{"compound": "Li3AuO2", "space_group": "P42/mnm", "method": "ML-HSE06", "ion-clamped dielectric constant": 3.91}
{"compound": "rhombohedral BaTiO3(11-20) covered by c-BN(110)", "method": "ML-r²SCAN+rVV10 with HSE06 band edges", "valence band offset of BN with respect to BaTiO3 [eV]": 1.62}
{"compound": "Zr2Co2NiAs2", "space_group": "Pmmn", "method": "ML-r²SCAN+rVV10, from the Fermi surface", "average plasma frequency ωp [eV]": 1.75}
{"compound": "Hg4Se3S", "space_group": "P-3", "system": "native S interstitial", "method": "ML-r²SCAN with HSE06 band edges", "remark": "further charges may be stable", "ε(0/+) − Ev [eV]": 0.44}